Rough figures, taken from calculations and perturbed at random.

Within the approximate r2SCAN approximation, the Q (diffusion) for vacancy-mediated tantalum diffusion on the tungsten sublattice in bcc W (Im-3m) takes the value 5.6 eV.
Checked the approximate r2SCAN migration barrier in all three dimensions for diffusion of interstitial chlorine in wurtzite AlN (P6_3mc, q = +1) and got about 1.01 eV.
Based on approximate r2SCAN, the free energy of solute segregation to grain boundaries for Ti with Sb in solid solution (450 K) is estimated at about -0.2 eV.
Entry for N on O's site next to Ta on Hf's site in HfZrO4 (Pc, an ordered alloy): approximate PBE0 metastable (+2/+1) defect level above the top of the valence band = 1.30 eV.
Approximate HSE06 complex binding energy (isolated defects minus complex) for Fermi energy at the valence band edge for a vacancy–magnesium defect pair (V(O)–Mg(Al)) in theta-Al2O3 (C2/m): about 0.83 eV.
System: a crystalline HfLu gate on amorphous ZrO2, with 4.5 O/nm² at the interface (remark: a learned potential made the glass); functional: approximate r2SCAN; W_sep (unrelaxed): about 4.9 J m-2.
Note that the approximate r2SCAN (0/-2) defect level above the top of the valence band for an yttrium–nitrogen defect pair (Y(Hf)–N(O)) in ferroelectric orthorhombic HfO2 is 1.59 eV.
Within the approximate HSE06 approximation, the energy to transfer the dopant from the GaSb interior to the interface for Be replacing Ga at the interface between InAs and the GaSb(001) substrate (1.33×10¹⁴ per cm²) takes the value 0.05 eV.
Approximate HSE06 puts the complex binding energy (isolated defects minus complex) for neutral pair from neutral constituents for a complex of silicon-site vanadium and silicon-site boron in 4H-SiC at 1.9 eV.
The table lists the approximate HSE06 barrier to migration in the [0 0 1] direction for diffusion of interstitial carbon in orthorhombic Si2N2O (Cmc2_1, q = -2) as about 2.62 eV.
The approximate HSE06 + SOC value of the electron injection barrier shift for As for Si in plane 4 (site 1, with 4 Si as neighbours) at a contact of amorphous Ti0.50Si0.50 on Si, sample 11 is -0.63 eV.
With the approximate r2SCAN+rVV10 with HSE06 band edges functional, the hole barrier from BiTeCl into WS2 for a WS2/BiTeCl heterobilayer (remark: this method failed a lab check: barrier for holes) works out to -0.90 eV.
This section concerns a silicon–nitrogen defect pair (Si(Hf)–N(O)) in polar orthorhombic HfO2 (Pca2_1), whose complex binding energy (isolated defects minus complex) for neutral pair from neutral constituents in approximate HSE06 is about 0.68 eV.
